Surrogate-model predictions

film of γ-Sr$_{2}$GeSe$_{4}$(010) on orthorhombic Rh$_{2}$O$_{3}$(010) by estimated r2SCAN+rVV10 → work of separation (WoS) 1.15 J m⁻²
film of fcc Ag(110) on monoclinic ZnV$_{2}$O$_{6}$(001) by estimated r2SCAN+rVV10 (remark: this method failed a lab check: work of separation) → work of separation (WoS) 0.66 J m⁻²
film of cubic CdSe(110) on tetragonal MgSiAs$_{2}$(100) by estimated r2SCAN+rVV10 → work of separation (WoS) 0.79 J m⁻²
film of orthorhombic PtGe$_{2}$(010) on tetragonal YB$_{4}$(110) by estimated r2SCAN+rVV10 → work of separation (WoS) 2.42 J m⁻²